Learned estimates of DFT results for known or invented materials (not calculations):

Ge2N4Zr in P-3m1, trigonal, antimony-for-germanium substitution (Sb_Ge) | ML-HSE06 (remark: further charges may be stable) | (+/0) defect level above the top of the valence band 2.3 eV
Ba3In2O6 in I4/mmm, tetragonal, (001) surface, from the bulk band edges | ML-r2SCAN | IP 4.4 eV
Hf5Y2 in R-3m, rhombohedral | ML-r2SCAN | predicted energy band gap 0.0 eV
amorphous Ta0.8Al0.2O2.3 deposited on GaN | ML-r²SCAN with hybrid band edges (remark: a learned potential made the glass; this method failed a lab check) | electron tunneling barrier 1.5 eV
CuS3Sb in R-3, rhombohedral, fluorine-for-sulfur substitution (F_S), under the most favorable growth conditions for the defect | ML-r²SCAN+rVV10 with HSE06 band edges (remark: further charges may be stable) | defect formation energy E^f for a mid-gap Fermi level 0.7 eV
RbLaO2(0001) (R-3m)/Zn2SiO4(21-31) (R-3) | ML-r²SCAN+rVV10 with HSE06 band edges | VBO (film − the substrate) 3.0 eV
Ba2InPd3Si4 in P-4m2, tetragonal | ML-r2SCAN | predicted energy band gap 0.0 eV
Sc10C5Sb4HF in P3m1, trigonal | ML-r2SCAN | E_form -1.1 eV per atom
Sr2CaAg3 in P-3m1 | ML-r2SCAN | elastic shear modulus 14 GPa
Mn (manganese) in P4132, cubic, Ga as a dilute alloying solute | ML-r2SCAN | enthalpy of solution from the pure element -0.6 eV
PtSnBi3 in C2/m, (31-2) surface | an ML model of the study of adsorption in HSE06 (starting from r²SCAN+rVV10's structures) | HSE06 ΔE_ads(S) -0.2 eV
AlZn3Cu6Ag5Pd4 in Cmmm | ML-r2SCAN | unscreened plasma frequency 6.3 eV